Properties predicted by machine learning for real and hypothetical materials.

[ML-r2SCAN with HSE06 band edges] diamond(100) covered by TiPt₈ (remark: this method failed a lab check): n-type barrier height = 4.42 eV
[ML-r2SCAN with HSE06 band edges] diamond(100) covered by RhGa (remark: this method failed a lab check): n-type barrier height = 4.59 eV
[ML-r2SCAN with HSE06 band edges] Be5Au on InGaAs2(110) (remark: this method failed a lab check): n-type barrier height = -0.17 eV
[ML-r2SCAN with HSE06 band edges] AlN(000-1) covered by LaNi₃ (remark: this method failed a lab check): n-type barrier height = 2.86 eV